# Learned estimates of DFT results for real and hypothetical materials (not first-principles results)

| Formula | Space group | Theory | Birefringence Δn |
|---|---|---|---|
| LaGaGeS4 | P21 | ML-HSE | 0.138 |
| rhombohedral silver metaphosphate | R3c | ML-r²SCAN | 0.044 |